Surrogate-model predictions for known or invented materials (not simulated directly).

- GdBiO3 [Pnma]: ML-r²SCAN, quasi-harmonic to first order r2SCAN-calculated average linear thermal expansivity at T = 300 K 6.7 ppm/°C